Machine-learning estimates, not calculations

| Compound | Functional | Remark | Work of separation [J/m²] |
|---|---|---|---|
| β′-NbRu(101) on a tetragonal Rb2HgO2(001) substrate | ML-estimated r²SCAN+rVV10 | this method failed a lab check: work of separation | 0.38 |
| rhombohedral La4Ti3O12(0001) on a trigonal CaMg2Sb2(0001) substrate | ML-estimated r²SCAN+rVV10 | - | 1.19 |
| Fm-3m Ir2P(110) on P63/mmc Ru(10-11) | ML-estimated r²SCAN+rVV10 | - | 4.74 |
| Ni(001) on NaCl(110) (rock salt structure) | ML-estimated r²SCAN+rVV10 | this method failed a lab check: a work of adhesion's change between two substrates | 0.74 |
| TiSi2(001) (Cmcm) on a tetragonal Nb3B2(100) substrate | ML-estimated r²SCAN+rVV10 | - | 3.9 |
| F-43m AlAs(110) on R-3 CaSnO3(10-14) | ML-estimated r²SCAN+rVV10 | - | 1.9 |
| cubic VH2(111) on a MAX-phase Ti2GaN(0001) substrate | ML-estimated r²SCAN+rVV10 | - | 4.59 |
| trigonal Ag2F(01-11) on a cubic Ti2C(100) substrate | ML-estimated r²SCAN+rVV10 | - | 2.75 |